compound & functional & remark & result \\
\hline
I-42d CuInS2(110) on I41/a SrAu2O4(110) & ML-r²SCAN+rVV10 with HSE06 band edges & - & valence band offset (CuInS$_2$ relative to SrAu$_2$O$_4$) 1.18 eV \\
cubic SrTiO$_3$(110)/CsCl-type TlCl(100) stack & ML-r²SCAN+rVV10 with HSE06 band edges & - & valence band offset (SrTiO$_3$ relative to TlCl) -1.42 eV \\
2H-AgAlO$_2$(10$\bar{1}$0)/tetragonal AgInS$_2$(110) stack, fit 2 & ML-r²SCAN+rVV10 with HSE06 band edges & - & valence band offset (AgAlO$_2$ relative to AgInS$_2$) -0.96 eV \\
cubic CaF$_2$(110)/perovskite GdScO$_3$(100) stack & ML-r²SCAN+rVV10 with HSE06 band edges & 4f levels left out & valence band offset (CaF$_2$ relative to GdScO$_3$) -3.18 eV \\